- orthorhombic Cl7 Dy2 Rb1 in Pnma, #62: ML-r2SCAN+rVV10 (remark: without LO-TO splitting) maximum zone-center phonon frequency (no LO-TO splitting) 296 1/cm
- Na6NpO6 in R-3: ML-HSE06 (remark: without LO-TO splitting) maximum zone-center phonon frequency (no LO-TO splitting) 650 1/cm
- tetragonal Ba2 Nb3 O10 Rb1 in P4/mmm, #123: ML-r2SCAN (remark: without LO-TO splitting) maximum zone-center phonon frequency (no LO-TO splitting) 884 1/cm
- tetragonal Au1 Fe1 Sn1 in I4/mmm, #139: ML-r2SCAN (remark: without LO-TO splitting) maximum zone-center phonon frequency (no LO-TO splitting) 211 1/cm